# Approximate values from a learned model for real and hypothetical materials (not first-principles results)

ML-r2SCAN+rVV10 with HSE06 band edges gives P21/m TiS3(101)/I-42d CuInS2(101) a valence band lineup (TiS3 measured from CuInS2) of 0.03 eV.
ML-r2SCAN+rVV10 with HSE06 band edges gives the PtSe2 monolayer/Ni(100) interface (remark: this method failed a lab check) an n-type SBH of 1.11 eV.
an ML model of a dielectric-dependent hybrid+SOC predicts that NaTa0.5Sb0.5O3/Sr0.5Pb0.5SnO3 grown on SrTiO3(001) (remark: this method failed a lab check) has a valence band lineup (NaTa0.5Sb0.5O3 measured from Sr0.5Pb0.5SnO3) of -1.28 eV.
ML-r2SCAN+rVV10 predicts that (Sc2O3)0.329(WO3)0.322(TiO2)0.28(La2O3)0.07 glass (remark: a learned potential made the glass) has a formation energy relative to the pure elements of -3.26 eV atom⁻¹.
ML-r2SCAN predicts that monoclinic Gd3CoNi in C2/m, #12 has a plasma frequency of 2.18 eV.
ML-HSE06 gives a S-on-Hg antisite defect (S(Hg)) in orthorhombic ordered Hg0.5Mg0.5S in Pna21, #33 (remark: further charges may be stable) a (0/+) defect level above the top of the valence band of 0.84 eV.
ML-r2SCAN gives rhombohedral Sr3Pd3AlH12 in R-3m, #166 an E_form of -0.45 eV atom⁻¹.
ML-r2SCAN+rVV10 with HSE06 band edges predicts that P6/mmm Li3N(10-10)/Pnma Sb2Se3(100) has a valence band lineup (Li3N measured from Sb2Se3) of 0.70 eV.